# Approximate values from a learned model

crystal  space group  functional  static permittivity
RaSrO2  P3121, No. 152  ML-r2SCAN meta-GGA  15.6
Mg5CuV12O36  P-1  ML-r2SCAN meta-GGA  12.7
Nb2Sb4S13  P-1, No. 2  ML-r²SCAN+rVV10 and HSE06  24.5
YTa3Se6  Cc, No. 9  ML-r²SCANh  15.2
CrCON  C2/c, No. 15  ML-r²SCAN and HSE06  7.6
Si2ON2  Cmmm, No. 65  ML-r2SCAN meta-GGA  6.26
Ba2InIrO6  C2/m, No. 12  ML-PBEsol+U  25.5
TlSrAsO4  P212121  ML-r²SCAN+U and HSE06  15.4
Rb4MnBr6  Fdd2, No. 43  ML-r²SCAN+U+rVV10 and HSE06  5.33
V4SiSe4S4  F-43m, No. 216  ML-r²SCAN+U and PBEsol+U  13.1
C12H22O4Pb  P-1, No. 2  ML-r2SCAN meta-GGA  4.84
ZnGa2Se4  I-4  ML-r2SCAN meta-GGA  9.7
Co2AsP3  P21  ML-r2SCAN meta-GGA  29.3
Mg3PBr3  Pm  ML-HSEsol  7.6
BeWO4  P1, No. 1  ML-PBEsol+U  10.6
Tl6Ga2Pd3Br14Cl4  P2  ML-r²SCAN and r²SCAN+rVV10  11.3
Li4Mg2PdPbO8  Pmn21, No. 31  ML-r²SCANh  13.0
Lu2O2(O2)  C2/m, No. 12  ML-r²SCANh  10.9
LiBaAlP2  C2/m, No. 12  ML-r²SCAN and r²SCAN+rVV10  15.2
CuMgV2O6  Amm2  ML-r²SCAN+U and HSE06  10.5
MgAl2Se4  I-4, No. 82  ML-r2SCAN meta-GGA  7.5
Ra3Fe6Ge6N2O21  Cm, No. 8  ML-r2SCAN meta-GGA  10.8
HgSO4  P2/c, No. 13  ML-HSEsol  8.1
Sr2HfSiO6  Cc, No. 9  ML-r²SCAN+U and PBEsol+U  18.7